Neural-network predictions for real and hypothetical materials (not simulated directly):

According to ML-DFT (r2SCAN), the yttrium osmium oxide Y$_6$OsO$_{12}$ (R$\bar{3}$, rhombohedral) has a conduction-band effective mass of 8 mₑ.
According to ML-r²SCAN, without spin-orbit coupling, over all directions, PbTi2SnS6 (R3) has a conduction-band effective mass of 2.2 mₑ.
According to ML-r²SCAN+rVV10, the rubidium lanthanum yttrium sulfide Rb$_2$LaYS$_4$ (P2/m, monoclinic) has a conduction-band effective mass of 0.6 mₑ.
At the ML-DFT (r2SCAN) level, Li$_2$NiTeO$_6$ (P$\bar{3}$1c, trigonal) shows a conduction-band effective mass of 5 mₑ.
At the ML-r²SCAN+rVV10 level, the cesium potassium thallium fluoride Cs$_2$KTlF$_4$ (P2/m, monoclinic) shows a conduction-band effective mass of 0.7 mₑ.
At the ML-r²SCAN+rVV10 level, Ba$_{20}$Sb$_{10}$S$_2$O$_3$ (I4mm, tetragonal) shows a conduction-band effective mass of 0.6 mₑ.
At the ML-DFT (r2SCAN) level, CaAg2GeS4 (I222) shows a conduction-band effective mass of 0.3 mₑ.
According to ML-DFT (r2SCAN), K2CdH4 (I4/mmm) has a conduction-band effective mass of 0.5 mₑ.
According to ML-r²SCAN+rVV10, Cs2UAs2S6 (C2/m) has a conduction-band effective mass of 16 mₑ.
At the ML-r²SCAN+U level, the lithium neptunium plutonium fluoride Li$_2$NpPuF$_8$ (I$\bar{4}$, tetragonal) shows a conduction-band effective mass of 35 mₑ.
According to ML-DFT (r2SCAN), ordered Zn$_{0.25}$Hg$_{0.75}$Te (P$\bar{4}$3m, cubic) has a conduction-band effective mass of 0.05 mₑ.
At the ML-DFT (r2SCAN) level, Na4CuAgSb2 (C2/m) shows a conduction-band effective mass of 0.3 mₑ.